Machine-learning estimates, not calculations

{"compound": "2H-MoS2", "space_group": "P63/mmc", "system": "substitutional Cl on the S site next to substitutional Y on the Mo site", "method": "ML-HSE06", "binding energy of the -1 complex [eV]": 1.42}
{"compound": "monoclinic HfO2", "space_group": "P21/c", "system": "B on Hf's site next to S on O's site", "method": "ML-HSE06", "remark": "shallow levels aren't counted", "position of the +3/+1 level above the VBM [eV]": 2.32}
{"compound": "Si", "space_group": "Fd-3m", "system": "interstitial Cr diffusion, diamond-cubic, charge -1", "method": "estimated r2SCAN", "kinetic barrier to long-range diffusion [eV]": 0.73}
{"compound": "4H-SiC", "space_group": "P63mc", "system": "Sc_C substitutional defect paired with the Ti-on-Si substitution at nearest-neighbour distance", "method": "estimated HSE06", "binding energy (positive if they attract) (Sc_C(+2) + Ti_Si(0) → Sc_C–Ti_Si(+2)) [eV]": 0.93}
{"compound": "zinc-blende ZnSe", "system": "complex of interstitial Fe and an extra, interstitial H atom", "method": "ML-HSE06", "remark": "shallow levels aren't counted", "location of ε(+3/+2) above the valence band edge [eV]": 0.02}
{"compound": "wurtzite GaN", "system": "nearest-neighbour configuration of In substituting for Ga and an interstitial Fe atom", "method": "surrogate HSE06", "remark": "shallow levels aren't counted", "energy of the +2/+1 transition above the valence band top [eV]": 0.88}
{"compound": "β-Ga2O3", "system": "Sn_Ga-F_i complex", "method": "surrogate HSE06", "binding energy for E_F pinned at the conduction band's bottom [eV]": 0.63}
{"compound": "monoclinic ZrO2", "system": "Al_Zr-B_Zr pair", "method": "estimated HSE06", "complex binding energy, Al_Zr(0) + B_Zr(+1) → Al_Zr–B_Zr(+1) [eV]": 1.44}